Surrogate-model predictions

zirconium(IV) oxide (space group P21/c), migration of the Si(O)–V(O) pair, monoclinic, q = +2 by surrogate r2SCAN → migration barrier 2.45 eV
carborundum (space group F-43m), interstitial copper diffusion, 3C, q = +2 by ML-predicted r2SCAN → migration barrier 1.95 eV